Estimates from a network trained on simulations (not first-principles results):

SrHg9Bi2F14 (C2/m), Vac_F by ML-r2SCAN with HSE06 band edges (remark: further charges may be stable) → (0/-1) acceptor level above the valence band 1.86 eV
C2H8INS (C2), (30-1) surface, from the bulk band edges by ML-DFT-HSE06 → ionization potential (IP) 6.09 eV